W5Os4V6Ti (No. 156) by ML-r2SCAN => bare plasma frequency ωpl 4.09 eV
AgTi4C2As (No. 187) by ML-r2SCAN => bare plasma frequency ωpl 3.12 eV
RhBa3Se5 (No. 14) by ML-r2SCAN => bare plasma frequency ωpl 1.16 eV
Ta7W5 (P4/mmm) by ML-r2SCAN => bare plasma frequency ωpl 6.94 eV
NiAlIr6La2 (No. 107) by ML-r2SCAN => bare plasma frequency ωpl 2.69 eV
TaZr3Ca4N8 (No. 162) by ML-r2SCAN => bare plasma frequency ωpl 3.37 eV
V2Sc6Rb10S3O2 (No. 156) by ML-r2SCAN => bare plasma frequency ωpl 1.59 eV
Zn2Ru2Ti (No. 139) by ML-r2SCAN => bare plasma frequency ωpl 3.43 eV
PtGe (No. 11) by ML-r2SCAN => bare plasma frequency ωpl 4.88 eV
Sc2CuIr3 (R-3m) by ML-r2SCAN => bare plasma frequency ωpl 3.78 eV
Sn4Pd4Sr3 (No. 71) by ML-r2SCAN => bare plasma frequency ωpl 3.88 eV
Au4Mg4Hf5 (No. 87) by ML-r2SCAN => bare plasma frequency ωpl 2.69 eV
Li2YScAl8Pd10 (R3m) by ML-r2SCAN => bare plasma frequency ωpl 4.85 eV
Ni4EuBa3Ge8 (No. 12) by ML-r2SCAN => bare plasma frequency ωpl 2.41 eV
CuNdTe2 (No. 123) by ML-r2SCAN+U => bare plasma frequency ωpl 2.52 eV
SnFe8NbTa2 (No. 156) by ML-r2SCAN => bare plasma frequency ωpl 2.10 eV